Surrogate-model predictions

## rhombohedral RbNdSe$_{2}$(10$\bar{1}$1)/tin selenide (010) [Cmcm] stack
ML-r²SCAN+rVV10 results
ideal work of separation: 0.3 J/m²

## Pm-3m NiAl(111) on I4/mmm Ba3In2O6(001)
ML-r²SCAN+rVV10 results
remark: this method failed a lab check: work of separation
ideal work of separation: 1.7 J/m²

## P63/mcm Y5Ge3(10-10) on Cmcm FeAl6(100)
ML-r²SCAN+rVV10 results
ideal work of separation: 2.6 J/m²

## hexagonal technetium(0001)/rhombohedral LaSb$_{5}$O$_{12}$(10$\bar{1}$4) stack
ML-r²SCAN+rVV10 results
remark: this method failed a lab check: work of separation
ideal work of separation: 2.2 J/m²

## cubic LaRu$_{2}$(110)/bcc potassium(110) stack
ML-r²SCAN+rVV10 results
ideal work of separation: 0.9 J/m²

## Fm-3m Cu(100) on Pnma Li3PO4(100)
ML-r²SCAN+rVV10 results
remark: this method failed a lab check: work of separation
ideal work of separation: 0.6 J/m²

## I4/mcm Cr5B3(101) on P21/m ZrSe3(001)
ML-r²SCAN+rVV10 results
remark: this method failed a lab check: work of separation
ideal work of separation: 2.4 J/m²

## cubic calcium(100)/cubic Co$_{2}$MnGa(100) stack
ML-r²SCAN+rVV10 results
ideal work of separation: 2.6 J/m²

## Fm-3m NdTe(100) on Fm-3m NdSe(100)
ML-r²SCAN+rVV10 results
ideal work of separation: 0.8 J/m²

## P6/mmm SrPd5(10-10) on P42/mnm MnF2(110)
ML-r²SCAN+rVV10 results
remark: this method failed a lab check: work of separation
ideal work of separation: 1.1 J/m²

## tetragonal pentatungsten trisilicide (110)/hexagonal rhenium(0001) stack
ML-r²SCAN+rVV10 results
ideal work of separation: 5.4 J/m²

## Cu3Au(111) on TaN-ended Ta2N(11−21) (ε-Fe2N structure)
ML-r²SCAN+rVV10 results
remark: this method has passed no lab check, and failed one on pairs that react
ideal work of separation: 3.2 J/m²

## hexagonal YCu$_{5}$(11$\bar{2}$1)/tetragonal iron platinum (001) stack
ML-r²SCAN+rVV10 results
ideal work of separation: 3.6 J/m²

## Na(110) on LiYF4(101) (scheelite structure)
ML-r²SCAN+rVV10 results
remark: this method failed a lab check: a work of adhesion's change between two substrates
ideal work of separation: 0.4 J/m²

## cubic Pd$_{13}$Te$_{3}$(111)/orthorhombic SrSn(010) stack
ML-r²SCAN+rVV10 results
ideal work of separation: 2.1 J/m²

## Fm-3m GdSb(100) on Pn-3m Cu2O(110)
ML-r²SCAN+rVV10 results
remark: this method failed a lab check: work of separation
ideal work of separation: 1.8 J/m²

## hexagonal rhenium(0001)/A15 Nb$_{3}$Te(111) stack
ML-r²SCAN+rVV10 results
ideal work of separation: 4.2 J/m²

## tetragonal Cr$_{5}$B$_{3}$(001)/tetragonal ditungsten boride (001) stack
ML-r²SCAN+rVV10 results
ideal work of separation: 7.7 J/m²

## orthorhombic indium monosulfide (100)/cubic iridium triphosphide (100) stack
ML-r²SCAN+rVV10 results
ideal work of separation: 0.5 J/m²

## cubic iridium(110)/ε-GaSe(0001) stack
ML-r²SCAN+rVV10 results
remark: this method failed a lab check: work of separation
ideal work of separation: 1.3 J/m²

## orthorhombic V$_{3}$B$_{4}$(001)/bcc vanadium(100) stack
ML-r²SCAN+rVV10 results
ideal work of separation: 7.1 J/m²

## hexagonal YGa$_{2}$(10$\bar{1}$1)/cubic yttrium phosphide (100) stack
ML-r²SCAN+rVV10 results
ideal work of separation: 1.5 J/m²

## C15 MgCu$_{2}$(100)/WC-type zirconium monotelluride (10$\bar{1}$1) stack
ML-r²SCAN+rVV10 results
ideal work of separation: 2.1 J/m²

## tetragonal CuMnAs(001)/cubic Nb$_{3}$Pt(110) stack
ML-r²SCAN+rVV10 results
ideal work of separation: 4 J/m²

## α-W(111)/tetragonal BaAu$_{2}$O$_{4}$(110) stack
ML-r²SCAN+rVV10 results
remark: this method failed a lab check: work of separation
ideal work of separation: 3.2 J/m²

## cubic niobium monoxide (100)/tetragonal Ca$_{4}$Sb$_{2}$O(001) stack
ML-r²SCAN+rVV10 results
remark: this method failed a lab check: work of separation
ideal work of separation: 1.1 J/m²

## tetragonal BaCu$_{2}$O$_{2}$(100)/tetragonal yttrium phosphate (110) stack
ML-r²SCAN+rVV10 results
ideal work of separation: 0.8 J/m²

## cubic ruthenium aluminide (111)/orthorhombic dinickel germanide (101) stack
ML-r²SCAN+rVV10 results
ideal work of separation: 4.2 J/m²

## Pm-3m RuAl(110) on Cmce Ba2PdF6(100)
ML-r²SCAN+rVV10 results
remark: this method failed a lab check: work of separation
ideal work of separation: 1 J/m²

## P63/mmc SrIn2P2(0001) on F-43m BeS(111)B
ML-r²SCAN+rVV10 results
ideal work of separation: 0.9 J/m²

## tetragonal Ti$_{5}$Si$_{4}$(001)/L12 trinickel silicide (100) stack
ML-r²SCAN+rVV10 results
ideal work of separation: 4.8 J/m²

## γ′-Cu$_{3}$Al(100)/tetragonal thallium indium diselenide (110) stack
ML-r²SCAN+rVV10 results
remark: this method failed a lab check: work of separation
ideal work of separation: 1.1 J/m²